Estimated by a model fitted to DFT

Im-3m V(110) on Pm-3m LaAlO3(110) by ML-predicted r2SCAN+rVV10 (remark: this method failed a lab check: work of separation) -> work of separation 2.5 J/m²
I4/mmm TaNi2(001) on Immm CsS(101) by ML-predicted r2SCAN+rVV10 (remark: this method failed a lab check: work of separation) -> work of separation 2.21 J/m²
CaCd2P2(10-11) with a RbTbSe2(10-11) overlayer by ML-predicted r2SCAN+rVV10 -> work of separation 0.59 J/m²
Fd-3m C(111) on Fm-3m Xe(100) by ML-predicted r2SCAN+rVV10 -> work of separation 0.31 J/m²
CaSe(100) with a XeF2(101) overlayer by ML-predicted r2SCAN+rVV10 -> work of separation 0.64 J/m²
KI(100) with a Ta(110) overlayer by ML-predicted r2SCAN+rVV10 (remark: this method failed a lab check: work of separation) -> work of separation 0.42 J/m²
Cmcm ZrGe2(010) on P63/mcm Zr5Al3C(10-10) by ML-predicted r2SCAN+rVV10 -> work of separation 3.35 J/m²
P4/mmm NbRu(101) on P42/mnm MgTa2O6(100) by ML-predicted r2SCAN+rVV10 (remark: this method failed a lab check: work of separation) -> work of separation 2.56 J/m²
ZnCO3(10-14) with a hexagonal CdSe(11-20) overlayer by ML-predicted r2SCAN+rVV10 -> work of separation 0.28 J/m²
Fm-3m La(111) on P-4m2 AlInP2(112) [zincblende (110)] by ML-predicted r2SCAN+rVV10 (remark: this method failed a lab check: work of separation) -> work of separation 2.13 J/m²
Imm2 Cu2SnTe3(010) on P4/mmm FeNi(100) by ML-predicted r2SCAN+rVV10 -> work of separation 2.16 J/m²
RbPrSe2(0001) with a CoSi2(111) overlayer by ML-predicted r2SCAN+rVV10 (remark: this method failed a lab check: work of separation) -> work of separation 0.42 J/m²